Surrogate-model predictions

Formula & Symmetry & System & Theory & Remark & Result \\
\hline
monoclinic HfO2 & P21/c & C on Hf's site next to Li on Hf's site & ML-HSE & - & binding energy (positive if they attract) (C_Hf(+1) + Li_Hf(+1) → C_Hf–Li_Hf(+2)) 1.26 eV \\
GaP (gallium phosphide) & - & Se dopant on a P site next to a Cl dopant on a P site & surrogate HSE & shallow levels aren't counted & transition level below conduction band (+3/+2) 1.22 eV \\